Predictions of a model fitted to DFT for possibly hypothetical materials (not calculations).

[an ML model of a dielectric-dependent hybrid+SOC] NaSbO3–LaScO3 heterointerface on AgTaO3(001) (remark: this method failed a lab check): CBO (LaScO3 relative to NaSbO3) = 3.77 eV
[an ML model of a dielectric-dependent hybrid+SOC] β-Al1.25Ga0.75O3/β-Al1.25In0.5Ga0.25O3 on β-Ga2O3(001) (remark: this method failed a lab check): CBO (β-Al1.25In0.5Ga0.25O3 relative to β-Al1.25Ga0.75O3) = -0.63 eV
[an ML model of a dielectric-dependent hybrid+SOC] β-Al0.5In0.5GaO3/β-Al1.5In0.5O3 on β-AlIn0.25Ga0.75O3(−201) (remark: this method failed a lab check): CBO (β-Al1.5In0.5O3 relative to β-Al0.5In0.5GaO3) = 0.90 eV
[an ML model of a dielectric-dependent hybrid+SOC] CaSnO3–BaSnO3 heterointerface on BaZrO3(001) (remark: this method failed a lab check): CBO (BaSnO3 relative to CaSnO3) = -1.05 eV
[an ML model of a dielectric-dependent hybrid+SOC] PbTiO3–LaLu0.75Al0.25O3 heterointerface on BaTiO3(001) (remark: this method failed a lab check): CBO (LaAl0.25Lu0.75O3 relative to PbTiO3) = 3.45 eV
[an ML model of a dielectric-dependent hybrid+SOC] AgNb0.25Ta0.75O3–KTaO3 heterointerface on KTaO3(001) (remark: this method failed a lab check): CBO (KTaO3 relative to AgTa0.75Nb0.25O3) = 0.16 eV
[an ML model of a dielectric-dependent hybrid+SOC] Ba0.5Ca0.5Zr0.5Hf0.5O3–BaSnO3 heterointerface on PbHfO3(001) (remark: this method failed a lab check): CBO (BaSnO3 relative to Ba0.5Ca0.5Zr0.5Hf0.5O3) = -2.82 eV
[an ML model of a dielectric-dependent hybrid+SOC] LaScO3–SrHfO3 heterointerface on K0.5Na0.5Ta0.25Nb0.75O3(001) (remark: this method failed a lab check): CBO (SrHfO3 relative to LaScO3) = -0.43 eV
[an ML model of a dielectric-dependent hybrid+SOC] β-AlGaO3–β-AlGa0.75In0.25O3 heterointerface on β-Al0.5In0.5GaO3(001) (remark: this method failed a lab check): CBO (β-AlIn0.25Ga0.75O3 relative to β-AlGaO3) = -0.30 eV
[an ML model of a dielectric-dependent hybrid+SOC] KTaO3–PbSnO3 heterointerface on LaAl0.5Ga0.5O3(001) (remark: this method failed a lab check): CBO (PbSnO3 relative to KTaO3) = 0.17 eV
[an ML model of a dielectric-dependent hybrid+SOC] β-Al1.25In0.5Ga0.25O3–β-Ga1.25Al0.75O3 heterointerface on β-Al0.5Ga1.5O3(010) (remark: this method failed a lab check): CBO (β-Al0.75Ga1.25O3 relative to β-Al1.25In0.5Ga0.25O3) = 0.45 eV
[an ML model of a dielectric-dependent hybrid+SOC] AgSb0.5Nb0.5O3–SrSnO3 heterointerface on PbHf0.5Sn0.5O3(001) (remark: this method failed a lab check): CBO (SrSnO3 relative to AgNb0.5Sb0.5O3) = 0.02 eV
[an ML model of a dielectric-dependent hybrid+SOC] Ba0.5Sr0.5Sn0.25Ge0.75O3–CaSnO3 heterointerface on SrHfO3(001) (remark: this method failed a lab check): CBO (CaSnO3 relative to Ba0.5Sr0.5Sn0.25Ge0.75O3) = 1.81 eV
[an ML model of a dielectric-dependent hybrid+SOC] KSb0.75Nb0.25O3–AgNbO3 heterointerface on SrHfO3(001) (remark: this method failed a lab check): CBO (AgNbO3 relative to KNb0.25Sb0.75O3) = 0.59 eV
[an ML model of a dielectric-dependent hybrid+SOC] Pb0.5Ca0.5HfO3–Bi0.5La0.5LuO3 heterointerface on PbSnO3(001) (remark: this method failed a lab check): CBO (La0.5Bi0.5LuO3 relative to Ca0.5Pb0.5HfO3) = -0.61 eV
[an ML model of a dielectric-dependent hybrid+SOC] β-Ga1.25Al0.75O3–β-In0.5Al1.5O3 heterointerface on β-In0.5Ga1.5O3(010) (remark: this method failed a lab check): CBO (β-Al1.5In0.5O3 relative to β-Al0.75Ga1.25O3) = 0.18 eV
[an ML model of a dielectric-dependent hybrid+SOC] β-AlGa0.5In0.5O3–β-Al1.25In0.5Ga0.25O3 heterointerface on β-In0.25Ga1.75O3(−201) (remark: this method failed a lab check): CBO (β-Al1.25In0.5Ga0.25O3 relative to β-AlIn0.5Ga0.5O3) = 0.32 eV
[an ML model of a dielectric-dependent hybrid+SOC] PbHfO3–PbTi0.75Zr0.25O3 heterointerface on Ba0.5Sr0.5TiO3(001) (remark: this method failed a lab check): CBO (PbZr0.25Ti0.75O3 relative to PbHfO3) = -0.42 eV
[an ML model of a dielectric-dependent hybrid+SOC] β-Al0.75In0.25GaO3/β-Al1.5In0.5O3 on β-Al0.75Ga1.25O3(−201) (remark: this method failed a lab check): CBO (β-Al1.5In0.5O3 relative to β-Al0.75In0.25GaO3) = 0.46 eV
[an ML model of a dielectric-dependent hybrid+SOC] SrHfO3–Sr0.5Pb0.5Zr0.25Ti0.75O3 heterointerface on BiScO3(001) (remark: this method failed a lab check): CBO (Sr0.5Pb0.5Zr0.25Ti0.75O3 relative to SrHfO3) = -2.33 eV
[an ML model of a dielectric-dependent hybrid+SOC] β-Ga1.5In0.5O3–β-In0.5Al0.5GaO3 heterointerface on β-Al0.25In0.25Ga1.5O3(001) (remark: this method failed a lab check): CBO (β-Al0.5In0.5GaO3 relative to β-In0.5Ga1.5O3) = 0.29 eV
[an ML model of a dielectric-dependent hybrid+SOC] β-Ga1.5Al0.5O3–β-AlScO3 heterointerface on β-Ga2O3(001) (remark: this method failed a lab check): CBO (β-AlScO3 relative to β-Al0.5Ga1.5O3) = 1.27 eV
[an ML model of a dielectric-dependent hybrid+SOC] Ba0.5Sr0.5ZrO3–PbHfO3 heterointerface on SrTiO3(001) (remark: this method failed a lab check): CBO (PbHfO3 relative to Sr0.5Ba0.5ZrO3) = -1.21 eV
[an ML model of a dielectric-dependent hybrid+SOC] NaTaO3–BaTiO3 heterointerface on PbHfO3(001) (remark: this method failed a lab check): CBO (BaTiO3 relative to NaTaO3) = -0.54 eV
[an ML model of a dielectric-dependent hybrid+SOC] BaSnO3–LaScO3 heterointerface on LaSc0.25In0.75O3(001) (remark: this method failed a lab check): CBO (LaScO3 relative to BaSnO3) = 3.49 eV
[an ML model of a dielectric-dependent hybrid+SOC] β-Ga1.75Al0.25O3–β-Ga2O3 heterointerface on β-AlIn0.25Ga0.75O3(001) (remark: this method failed a lab check): CBO (β-Ga2O3 relative to β-Al0.25Ga1.75O3) = -0.19 eV
[an ML model of a dielectric-dependent hybrid+SOC] SrTi0.25Hf0.75O3–SrSn0.25Hf0.75O3 heterointerface on Ca0.5Pb0.5Zr0.5Sn0.5O3(001) (remark: this method failed a lab check): CBO (SrHf0.75Sn0.25O3 relative to SrHf0.75Ti0.25O3) = 1.49 eV
[an ML model of a dielectric-dependent hybrid+SOC] Pb0.5Sr0.5ZrO3–KTaO3 heterointerface on SrHf0.75Ti0.25O3(001) (remark: this method failed a lab check): CBO (KTaO3 relative to Sr0.5Pb0.5ZrO3) = -1.38 eV
[an ML model of a dielectric-dependent hybrid+SOC] β-AlGa0.75In0.25O3–β-In0.5Al0.5GaO3 heterointerface on β-Ga2O3(010) (remark: this method failed a lab check): CBO (β-Al0.5In0.5GaO3 relative to β-AlIn0.25Ga0.75O3) = -0.74 eV
[an ML model of a dielectric-dependent hybrid+SOC] β-Al1.5In0.25Ga0.25O3–β-AlGa0.5In0.5O3 heterointerface on β-Al0.25Ga1.75O3(−201) (remark: this method failed a lab check): CBO (β-AlIn0.5Ga0.5O3 relative to β-Al1.5In0.25Ga0.25O3) = -0.74 eV
[an ML model of a dielectric-dependent hybrid+SOC] BaTiO3/LaScO3 on SrTiO3(001) (remark: this method failed a lab check): CBO (LaScO3 relative to BaTiO3) = 2.81 eV
[an ML model of a dielectric-dependent hybrid+SOC] β-Al1.25In0.25Ga0.5O3–β-Al1.5In0.25Ga0.25O3 heterointerface on β-Al0.5Ga1.5O3(−201) (remark: this method failed a lab check): CBO (β-Al1.5In0.25Ga0.25O3 relative to β-Al1.25In0.25Ga0.5O3) = 0.24 eV